At the ML model of the study of adsorption in HSE06+D4 (starting from r2SCAN's structures) level, the tetragonal MgBa2Li3Sb4(110) surface (space group P-4m2) shows an energy change on sulfur adsorption using the HSE06 hybrid functional with Grimme's D4 dispersion of -1.3 eV.